Surrogate-model predictions

crystal & space group & case & method & result \\
\hline
quartz (silica) & P3221, no. 154 & C–Be defect pair (C_{O}–Be_{i}) & ML-predicted HSE06 & binding energy (positive if they attract) (C_O(0) + Be_i(+2) → C_O–Be_i(+2)) 0.74 eV \\
monoclinic HfO2 & P21/c & vacancy of Hf next to interstitial Be & surrogate HSE06 & binding energy (positive if they attract) (between neutral defects) 8.09 eV \\
4H-silicon carbide & - & Nb–Sc defect pair (Nb_{C}–Sc_{Si}) & ML-HSE06 & binding energy (positive if they attract) (Nb_C(0) + Sc_Si(-1) → Nb_C–Sc_Si(-1)) 0.54 eV \\
wurtzite gallium nitride & P63mc, no. 186 & Cl–N defect pair (Cl_{i}–N_{i}) & ML-estimated HSE06 & binding energy (positive if they attract) (Cl_i(0) + N_i(0) → Cl_i–N_i(0)) 1.7 eV \\
2H-WSe2 & P63/mmc & F on Se's site next to interstitial vanadium (V, which isn't a vacancy) & ML-estimated HSE06 & binding energy (positive if they attract) (between neutral defects) 1.13 eV \\
β-gallium oxide & C2/m, no. 12 & Fe–Mo defect pair (Fe_{Ga}–Mo_{Ga}) & estimated HSE06 & binding energy (positive if they attract) (Fermi level at the host's own trapped hole's level) -0.44 eV \\
zinc-blende CdTe & F-43m & vacancy of Te next to interstitial Mn & estimated HSE06 & binding energy (positive if they attract) (Fermi level at the valence band's top) -0.72 eV \\
fluorite calcium fluoride & - & Na–Si defect pair (Na_{Ca}–Si_{Ca}) & ML-HSE06 & binding energy (positive if they attract) (between neutral defects) 5.22 eV \\
zinc-blende InP & F-43m & interstitial Cl next to interstitial N & ML-estimated HSE06 & binding energy (positive if they attract) (Cl_i(+1) + N_i(0) → Cl_i–N_i(+1)) 0.74 eV \\
diamond cubic Si & Fd-3m & N on Si's site next to interstitial K & ML-estimated HSE06 & binding energy (positive if they attract) (between neutral defects) 1.43 eV \\
bixbyite indium oxide & - & B–Co defect pair (B_{In}–Co_{i}) & estimated HSE06 & binding energy (positive if they attract) (B_In(0) + Co_i(+1) → B_In–Co_i(+1)) 0.88 eV \\
cubic Cu2O (cuprous oxide) & Pn-3m, no. 224 & Li–H defect pair (Li_{Cu}–H_{i}) & ML-predicted HSE06 & binding energy (positive if they attract) (Fermi level at the valence band's top) 0.38 eV \\
beta-silicon nitride & P63/m, no. 176 & substitutional Ti on the Si site paired with an interstitial vanadium atom & ML-HSE06 & binding energy (positive if they attract) (Ti_Si(0) + vanadium_i(+1) → Ti_Si–vanadium_i(+1)) 0.92 eV \\
corundum (alumina) & - & Ga–Li defect pair (Ga_{Al}–Li_{Al}) & ML-predicted HSE06 & binding energy (positive if they attract) (Fermi level at the valence band's top) -0.2 eV \\
cubic C (carbon) & Fd-3m, no. 227 & Sb–Sb defect pair (Sb_{C}–Sb_{C}) & ML-HSE06 & binding energy (positive if they attract) (Sb_C(+1) + Sb_C(+1) → Sb_C–Sb_C(+2)) -4.19 eV \\
cubic gallium antimonide & - & C–vacancy defect pair (C_{Sb}–V_{Ga}) & ML-estimated HSE06 & binding energy (positive if they attract) (C_Sb(-1) + v_Ga(-1) + h⁺ → C_Sb–v_Ga(-1)) -0.1 eV \\